{"formula": "a-Al₀.₇Hf₀.₃O₁.₆₅/InAs", "xc": "ML-r2SCAN with hybrid band edges", "remark": "a learned potential made the glass; this method failed a lab check", "electron barrier [eV]": 3.67}
{"formula": "a-La₀.₆Ga₀.₄O₁.₅/InP", "xc": "ML-r2SCAN with hybrid band edges", "remark": "a learned potential made the glass; this method failed a lab check", "electron barrier [eV]": 2.15}